Estimated by a model fitted to DFT

Within surrogate r2SCAN+rVV10, the interface between Y(0001) and tugarinovite-type MoO<sub>2</sub>(100) (remark: this method has passed no lab check, and failed one on pairs that react) is found to have an ideal work of separation (W<sub>sep</sub>) of 3.29 J m⁻². Within surrogate r2SCAN+rVV10, fcc Cu(111) on cubic K<sub>2</sub>Pt(111) (remark: this method failed a lab check: work of separation) is found to have a separation work of 1.28 J m⁻². Within surrogate r2SCAN+rVV10, Pm-3m LaZn(110) on Pnma IrGe(001) is found to have a separation work of 2.86 J m⁻². Within surrogate r2SCAN+rVV10, P21/c Co2Al9(101) on Fm-3m PbSe(110) (remark: this method failed a lab check: work of separation) is found to have a separation work of 1.33 J m⁻².